Machine-learning estimates, not calculations

With ML-predicted r²SCAN+rVV10, we obtain for Fd-3m YPt2 (100) on top of Fm-3m ScSe (100) an ideal work of separation (W_sep) of 2.02 J/m2.
With ML-predicted r²SCAN+rVV10, we obtain for P-6m2 MoP (10-10) on top of F-43m BN (100) (remark: this method failed a lab check: work of separation) an ideal work of separation (W_sep) of 1.54 J/m2.
Calculations on I4/mmm NbPd3 (001) on top of Cmc2_1 BaMgF4 (010) with ML-predicted r²SCAN+rVV10 (remark: this method failed a lab check: work of separation) yield an ideal work of separation (W_sep) of 0.69 J/m2.
With ML-predicted r²SCAN+rVV10, we obtain for I4/mcm Mo5Si3 (110) on top of P6_3mc CuI (11-20) (remark: this method failed a lab check: work of separation) an ideal work of separation (W_sep) of 1.51 J/m2.